Surrogate-model predictions

| formula | method | remark | interfacial work of separation [J m-2] |
|---|---|---|---|
| PdGe(111) [Pnma]/La(111) [Fm-3m] | estimated r²SCAN+rVV10 | - | 2.98 |
| V3B4(110) [Immm]/PdP2O6(010) [Pmna] | estimated r²SCAN+rVV10 | this method failed a lab check: work of separation | 1.36 |
| Be(0001) on PtCoO2(11−20) (delafossite structure) | estimated r²SCAN+rVV10 | this method has passed no lab check, and failed one on pairs that react | 3.11 |
| NiB(110) [Cmcm]/NbAs(001) [I4_1md] | estimated r²SCAN+rVV10 | - | 4.58 |
| V(110) on a MoSi2(110) substrate | estimated r²SCAN+rVV10 | this method has passed no lab check, and failed one on pairs that react | 4.9 |
| TiAl(001) [P4/mmm]/AuSn(10-10) [P6_3/mmc] | estimated r²SCAN+rVV10 | - | 3.29 |
| Cr(100) [Im-3m]/Tm2O2S(01-11) [P-3m1] | estimated r²SCAN+rVV10 | this method failed a lab check: work of separation | 1.94 |
| CdF2(111) [Fm-3m]/Ca4Bi2O(001) [I4/mmm] | estimated r²SCAN+rVV10 | - | 0.94 |
| BiI3(01-12) [R-3]/SrTa2O6(100) [Pnma] | estimated r²SCAN+rVV10 | - | 0.43 |
| MoSi2(110) [I4/mmm]/Co2Al9(101) [P2_1/c] | estimated r²SCAN+rVV10 | - | 3.16 |
| Co2B(110) [I4/mcm]/La2O2S(0001) [P-3m1] | estimated r²SCAN+rVV10 | this method failed a lab check: work of separation | 2.08 |
| RuO2(101) [P4_2/mnm]/Bi4Se3(0001) [R-3m] | estimated r²SCAN+rVV10 | - | 0.57 |
| LiTl(111) [Pm-3m]/Ag(111) [Fm-3m] | estimated r²SCAN+rVV10 | - | 1.48 |
| Co(10-10) [P6_3/mmc]/YGe3(010) [Cmcm] | estimated r²SCAN+rVV10 | - | 3.57 |
| Cmce KO(010) on Imma Ca3GeO(121) | estimated r²SCAN+rVV10 | - | 0.73 |
| P63/mmc PtSn(10-10) on Pca21 CoAsS(010) | estimated r²SCAN+rVV10 | this method failed a lab check: work of separation | 0.93 |
| Pd(100) [Fm-3m]/Sm2O2S(0001) [P-3m1] | estimated r²SCAN+rVV10 | this method failed a lab check: work of separation | 1.56 |
| PbZrO3(100) [Pbam]/InGaAs2(100) [P-4m2] [zincblende (110)] | estimated r²SCAN+rVV10 | - | 0.75 |
| Li(100) [Im-3m]/NbIr3(100) [Pm-3m] | estimated r²SCAN+rVV10 | - | 3.37 |
| CoB(210) [Pnma]/Sm2O2Se(01-11) [P-3m1] | estimated r²SCAN+rVV10 | this method failed a lab check: work of separation | 1.23 |
| Fm-3m ErAs(100) on Fm-3m HfN(100) | estimated r²SCAN+rVV10 | - | 1.52 |
| Mo(111) [Im-3m]/MgAl2C2(0001) [P-3m1] | estimated r²SCAN+rVV10 | this method failed a lab check: work of separation | 2.52 |
| Nb2C(011) [Pnma]/PdCoO2(01-12) [R-3m] | estimated r²SCAN+rVV10 | - | 2.79 |
| Cu(100) [Fm-3m]/Ag2ZnSnS4(103) [I-42m] | estimated r²SCAN+rVV10 | this method failed a lab check: work of separation | 1.85 |
| CaCrO4(110) [I4_1/amd]/Cu3PSe4(110) [Pmn2_1] | estimated r²SCAN+rVV10 | - | 0.43 |
| V(110) [Im-3m]/Y3TaO7(110) [C222_1] | estimated r²SCAN+rVV10 | this method failed a lab check: work of separation | 2.65 |
| I-42d ZnGeP2(110) on R-3m RbErO2(10-14) | estimated r²SCAN+rVV10 | - | 0.72 |
| Pd(100) [Fm-3m]/Pt2Si(112) [I4/mmm] | estimated r²SCAN+rVV10 | - | 3.7 |
| I4/mcm CoSn2(110) on Pm-3m NdHg(111) | estimated r²SCAN+rVV10 | - | 2.61 |
| Al(100) [Fm-3m]/Ba2HfS4(001) [I4/mmm] | estimated r²SCAN+rVV10 | this method failed a lab check: work of separation | 0.66 |
| Li(111) [Im-3m]/TiAl3(101) [I4/mmm] | estimated r²SCAN+rVV10 | - | 2.1 |
| SrHg(110) [Pm-3m]/CrB4(100) [Pnnm] | estimated r²SCAN+rVV10 | - | 2.78 |